All values below are estimates from a machine-learned model of what the named method would give, not calculations or measurements. Some random noise has been added.

Result for the calcium(111)/B-terminated ditungsten boride (001) (CuAl2 type) boundary decorated with 9.7e14 O atoms per square centimetre (remark: this method has passed no lab check, and failed one on pairs that react), ML-r2SCAN+rVV10 level, interfacial work of separation (both surfaces relaxed, impurity retained by the one that binds it more strongly): 0.52 J/m^2.
Property: work of separation (relaxed separated slabs minus the joined interface, per unit area, with the impurity on its preferred side); system: an interface holding 12.5 atoms of C per square nanometre between tantalum(110) and aluminum fluoride (10-10) (rhombohedral trifluoride type) (remark: this method failed a lab check: a work of adhesion's change between two substrates); ML-r2SCAN+rVV10 value: 1.3 J/m^2.
When CuPd(110) in contact with yttrium orthovanadate (100) (zircon type) across an interface containing 7.9 atoms of Ti per square nanometre (remark: not checked against measurements) is treated with ML-DFT-r2SCAN, the interfacial work of separation is 2.08 J/m^2.
The predicted binding energy for neutral pair from neutral constituents (> 0 is attractive) for C on Al's site next to interstitial S in wurtzite AlN (P63mc), using ML-DFT-HSE06, is 5.64 eV.
In ML-DFT-r2SCAN, the minimum segregation energy (interface minus semiconductor interior, at the most favourable site) associated with an extra Cl atom between lattice sites at the interface of tantalum diboride (AlB2 type) on silicon(110) (remark: an idealized interface) is about -0.6 eV.
The relaxed interfacial work of separation that ML-r2SCAN+rVV10 assigns to the tin(100)/niobium pentoxide (111) (B-type pentoxide type) junction incorporating 9.9e14 atoms/cm² of Cr (remark: this method failed a lab check: a work of adhesion's change between two substrates) is 1.29 J/m^2.
Based on ML-DFT-HSE06, the binding energy (positive if they attract) (between neutral defects) for the Sb-O pair (Sb_F–O_F) in cubic calcium difluoride is estimated at 2.06 eV.
For As on N's site next to interstitial Zr in h-BN (P63/mmc), the E_b (energy released on pairing) for neutral defects at the ML-DFT-HSE06 level of theory is about 1.2 eV.
